These calculated values have been blurred a little, so none is exact.

Evaluating the E_bind for Fermi energy at the conduction band edge (isolated defects minus complex) for the boron-lanthanum pair (B_Si–La_Hf) in hafnon (hafnium silicate) with approximate HSE06 gives -0.2 eV.
For the arsenic-germanium pair (As_Si–Ge_Si) in low quartz (silica), we find the approximate r²SCAN E_bind for As_Si⁺ + Ge_Si⁰ → (As_Si–Ge_Si)⁺ (isolated defects minus complex) to be about 0.15 eV.
For reference, the approximate PBE0 E_bind for H_i⁺ + O_i²⁻ → (H_i–O_i)⁻ (isolated defects minus complex) for the hydrogen-oxygen pair (H_i–O_i) in hexagonal lanthanum oxide (P-3m1) is 0.9 eV.
Evaluating the E_bind for Ge_Ga⁺ + F_i⁺ → (Ge_Ga–F_i)²⁺ (isolated defects minus complex) for Ge on Ga's site next to interstitial F in wurtzite GaN (P63mc) (remark: F_i can rearrange into a lower defect) with approximate HSE06 gives about -0.84 eV.
